Estimated by a model fitted to DFT

| compound | symmetry | system | functional | result |
|---|---|---|---|---|
| 4H-SiC | - | defect pair of substitutional Ti on the Si site and substitutional Zn on the C site | ML-estimated HSE | pairing energy (energy released on pairing) for (Ti(Si)–Zn(C))⁰ formed from Ti(Si)⁰ + Zn(C)⁰ 0.98 eV |
| monoclinic HfO2 | P21/c | Re on Hf's site next to Sr on Hf's site | ML-estimated HSE | pairing energy (energy released on pairing) for (Re(Hf)–Sr(Hf))⁴⁻ formed from Re(Hf)²⁻ + Sr(Hf)²⁻ -0.73 eV |